Rough figures, taken from calculations and perturbed at random

We ran approximate HSE06 on C occupying one N site paired with Sc on the Al sublattice at nearest-neighbour distance in wurtzite AlN and found that its ε(0/-1) referenced to the valence band edge is 2.19 eV. We ran approximate HSE06 on F substituting for O next to Si replacing a Hf atom in polar orthorhombic HfO2 and found that its energy of the +1/-1 transition above the valence band top is 5.26 eV.